{"compound": "tetragonal ordered In2.5Al0.5Cu", "space_group": "I4/mcm", "method": "ML-r²SCAN", "Re(ε) at 633 nm": -35.8}
{"compound": "tetragonal Zn7Co12Pt15Rh3Au14", "space_group": "P4mm", "method": "ML-r²SCAN", "Re(ε) at 633 nm": -10.9}
{"compound": "hexagonal Y3Mg3Pd2Ga", "space_group": "P-6", "method": "ML-r²SCAN", "Re(ε) at 633 nm": -6.9}
{"compound": "tetragonal VIr4AuGa2", "space_group": "P4/mmm", "method": "ML-r²SCAN", "Re(ε) at 633 nm": 7.0}
{"compound": "Zr7In3CoSn3Ge", "space_group": "Cm", "method": "ML-r²SCAN", "Re(ε) at 633 nm": 4.8}
{"compound": "tetragonal Sc4Ni5Al", "space_group": "P4/mmm", "method": "ML-r²SCAN", "Re(ε) at 633 nm": -0.6}
{"compound": "monoclinic Sr2IrAg2", "space_group": "C2/m", "method": "ML-r²SCAN", "Re(ε) at 633 nm": 0.7}
{"compound": "tetragonal YIn8Cu4", "space_group": "I4/mmm", "method": "ML-r²SCAN", "Re(ε) at 633 nm": -22.3}
{"compound": "rhombohedral Sr5Si2Sb6Pt2Au2", "space_group": "R-3", "method": "ML-r²SCAN+rVV10", "Re(ε) at 633 nm": 7.8}
{"compound": "tetragonal NiAu2Zn5", "space_group": "P42/mnm", "method": "ML-r²SCAN", "Re(ε) at 633 nm": -9.7}
{"compound": "tetragonal Zr2Ru5GeAs2", "space_group": "P4/mbm", "method": "ML-r²SCAN", "Re(ε) at 633 nm": 14.5}
{"compound": "SrLaAl3PPt2", "space_group": "P4/nmm", "method": "ML-r²SCAN", "Re(ε) at 633 nm": -0.9}
{"compound": "tetragonal MgZr2GeN", "space_group": "P4/mmm", "method": "ML-r²SCAN", "Re(ε) at 633 nm": 3.0}
{"compound": "tetragonal V2CrIn", "space_group": "P4/mmm", "method": "ML-r²SCAN", "Re(ε) at 633 nm": 16.9}
{"compound": "monoclinic Nd3AuTe", "space_group": "P21/m", "method": "ML-r²SCAN+rVV10", "Re(ε) at 633 nm": -2.3}
{"compound": "hexagonal Mg3CuGa3Si2", "space_group": "P-62m", "method": "ML-r²SCAN", "Re(ε) at 633 nm": -0.4}
{"compound": "monoclinic CaTa6Zn6Cu3Ag", "space_group": "C2/m", "method": "ML-r²SCAN", "Re(ε) at 633 nm": -3.5}
{"compound": "tetragonal Pd5NiAs", "space_group": "P4/mmm", "method": "ML-r²SCAN", "Re(ε) at 633 nm": -5.9}
{"compound": "tetragonal Ag5NiIn4", "space_group": "P4/mmm", "method": "ML-r²SCAN", "Re(ε) at 633 nm": -17.4}
{"compound": "rhombohedral Ta15Sn5Pd3Au", "space_group": "R-3m", "method": "ML-r²SCAN", "Re(ε) at 633 nm": 2.8}
{"compound": "Sc2CN", "space_group": "P4/mmm", "method": "ML-r²SCAN", "Re(ε) at 633 nm": 0.0}
{"compound": "tetragonal Ti2MoPtCu2Ga2", "space_group": "P-4m2", "method": "ML-r²SCAN", "Re(ε) at 633 nm": 7.3}
{"compound": "Zn2Ag2Bi3", "space_group": "C2", "method": "ML-r²SCAN", "Re(ε) at 633 nm": -10.6}
{"compound": "Ba2Na3Ga3Sn22Rh2", "space_group": "P-3m1", "method": "ML-r²SCAN", "Re(ε) at 633 nm": -3.1}